ordered Mg0.5Cd0.5Sb2(100) slab [P21], from the bulk band edges / ML-r2SCAN+rVV10 / ionization energy: 4.76 eV
Sc2Mo4O15 [P21/c], (001) surface, from the bulk band edges / ML-DFT (r2SCAN) / ionization energy: 9.14 eV
AsCdHK2S4(010) slab [P-1], from the bulk band edges / ML-r2SCAN+rVV10 / ionization energy: 4.81 eV
CaMn2Sb2 (calcium manganese antimonide) [P21/m], (001)-oriented surface, from the bulk band edges / ML-DFT (r2SCAN) / ionization energy: 4.12 eV
CdLu2SnAs4 (cadmium lutetium tin arsenide) [I-42m], (100)-oriented surface, from the bulk band edges / ML-hybrid DFT (HSE06) / ionization energy: 5.14 eV
Dy6N3S4I [Pnma], (201) surface, from the bulk band edges / ML-DFT (r2SCAN) (remark: 4f levels left out) / ionization energy: 5.15 eV
BCa2F7(010) slab [Pnma], from the bulk band edges / ML-r2SCAN+rVV10 / ionization energy: 9.37 eV
Ga2Pt2O7 (gallium platinum oxide) [Fd-3m], (100)-oriented surface, from the bulk band edges / ML-hybrid DFT (HSE06) / ionization energy: 7.59 eV